Machine-learning estimates, not calculations

According to ML-predicted HSE06, the nearest-neighbour configuration of one Se atom in place of a host O atom and Be at a site normally held by Si in α-quartz SiO2 has a binding energy (positive if they attract) (Be_Si(0) + Se_O(0) → Be_Si–Se_O(0)) of 4.3 eV. According to ML-estimated HSE06, the nearest-neighbour configuration of the S-on-Si substitution and an extra Li atom between lattice sites in Si-I has a binding energy for E_F pinned at the conduction band's bottom of 0.78 eV. At the ML-estimated HSE06 level, the nearest-neighbour configuration of a single Cu interstitial and S occupying one As site in zinc-blende GaAs (remark: shallow levels aren't counted) shows a (+2/0) level measured from the valence band maximum of 0.87 eV. At the surrogate r2SCAN level, P migration by the interstitial mechanism in HfSiO4 (space group I41/amd) (zircon-type, charge +3) shows a migration energy of 1.86 eV.